A fitted model's guesses for materials that may not exist (not calculations)

ML-r2SCAN gives VZr3 (R-3m, no. 166) an ωp,min of 2.5 eV. ML-r2SCAN gives Ca2PdSn12 (P4/nbm, no. 125) a position of the lowest plasmon resonance of 13 eV. ML-r²SCAN+rVV10 gives K-terminated KMgF3 (001) (cubic perovskite type) with a TiN (001) overlayer an interfacial separation of 2.6 angstrom. ML-r2SCAN predicts that La2Ga4SiAs3 (Pmc2_1, no. 26) has a ρλ of 34 ×10⁻¹⁶ Ω m². ML-r2SCAN gives Sr4Pd3Sn (Pmm2, no. 25) an average interband dielectric loss factor ε″ over the 800–2500 nm band of 22. ML-r2SCAN gives a (100)-oriented surface of ZnVO3F (C2/m, no. 12) a scalar surface stress ½ Tr f (positive if tensile) of 0.3 N/m. ML-r²SCAN+rVV10 predicts that Tl3YBi2S6 (I4/mmm, no. 139) has a m*h,∥c of 0.4 m₀. ML-r2SCAN gives Cr4Co7Ge6 (Im-3m, no. 229) a ρλ of 29 ×10⁻¹⁶ Ω m². ML-r²SCAN+U shifted to the HSE06 gap gives BaCo2(NbO4)2 (P-3, no. 147) a linear absorption coefficient (direct transitions, 589 nm) of 0 per μm. ML-r2SCAN predicts that Mg4RhCu (C2/c, no. 15) has a maximum Drude plasma frequency of 5.0 eV. ML-r²SCAN+rVV10 shifted to the HSE06 gap predicts that K2(SH)I (P2_1/m, no. 11) has a linear absorption coefficient (direct transitions, 589 nm) of 0 per μm. ML-HSE06 predicts that CsInO2 (P6_3/mmc, no. 194) has a predicted minimum direct energy gap of 3.6 eV. ML-r2SCAN predicts that Bi2BaO6 (P42/mnm) has a phonon free energy at 600 K of -90 meV per atom. ML-r2SCAN predicts that Ta4GaGeC2 (P-6m2) has a solar absorptivity of the opaque material of 44 %. ML-r2SCAN gives Ag2Zn8Au (C2/m) an optical reflectivity R at 450 nm of 76 %. ML-r²SCAN+U predicts that Rb3Mo10O30 (C2/m, no. 12) has an elastic stiffness constant C44 of 24 GPa.